Machine-learning estimates, not calculations

Crystal & Theory & Remark & Interface separation energy [J m⁻²] \\
\hline
cubic TbHg(111) on a trigonal SrMg2Sb2(0001) substrate & ML-estimated r²SCAN+rVV10 & this method failed a lab check: work of separation & 1.33 \\
D03 Fe3Al(100) on a tetragonal GeO2(100) substrate & ML-estimated r²SCAN+rVV10 & this method failed a lab check: work of separation & 3.11 \\